Q: What does ML-r²SCAN give for AlSi6 [Amm2, no. 38]?
A: The room-temperature resistivity is 26.1 μΩ·cm.

Q: What does ML-HSE give for amorphous La66Si34 oxynitride with 22% N (remark: a learned potential made the glass)?
A: The estimated electronic gap counting tail states is 4.09 eV.

Q: What does an ML model of a dielectric-dependent hybrid + spin-orbit coupling give for the β-(Al0.625Ga0.375)2O3/β-Al1.25In0.5Ga0.25O3 interface, coherently strained to (−201)-oriented β-Al0.25In0.25Ga1.5O3 (remark: this method failed a lab check)?
A: The conduction band offset of β-Al1.25In0.5Ga0.25O3 with respect to β-Al1.25Ga0.75O3 is -0.32 eV.

Task: estimate the ML-r²SCAN result for SrCoGa2Zn4 [P4/mmm].
Answer: ħω_p (r²SCAN) 3.90 eV

Q: What does ML-r2SCAN+rVV10 give for MnGa2 [C2/m]?
A: The estimated energy band gap is 0.00 eV.

Task: estimate the ML-r2SCAN+rVV10 result for BL Sb3Te4 (remark: this method failed a lab check).
Answer: work of separation 0.353 J/m²

Q: What does ML-r²SCAN give for K3Rb3Gd2B4O12(100) [P2_1/c, no. 14]?
A: The E_surf is 0.57 J/m².

Task: estimate the ML-r2SCAN+rVV10 with HSE06 band edges result for SrO(001) with an Al3Sc(111) overlayer.
Answer: φ_Bn 1.35 eV

Q: What does ML-r2SCANh give for Cd4S7 [P-1, no. 2]?
A: The ΔE_f is -0.50 eV atom⁻¹.

Q: What does ML-r2SCAN+rVV10 give for CaIn2P2 [R-3m, no. 166]?
A: The CBM effective mass is 0.218 m0.

Task: estimate the ML-r²SCAN result for PbHf2O5(001) [Pmmn, no. 59] (from the bulk band edges).
Answer: ionization energy 4.87 eV

Task: estimate the ML-r2SCAN+rVV10 result for the (120) surface of CdMgS2 [Pna21].
Answer: ionization energy 6.49 eV

Q: What does ML-r2SCAN with HSE06 band edges give for V2B3 on GaN(10-10) (remark: this method failed a lab check)?
A: The φ_Bn is 0.89 eV.

Q: What does ML-r²SCAN give for Ba2IrPtSn4 [P3m1]?
A: The estimated energy band gap is 0.00 eV.

Task: estimate the ML-r²SCAN result for NaMgZrVSe6(001) [C2, no. 5].
Answer: ionization energy 4.70 eV

Task: estimate the ML-r²SCAN result for Ga2SiO5(100) [C2/c, no. 15].
Answer: ionization energy 7.69 eV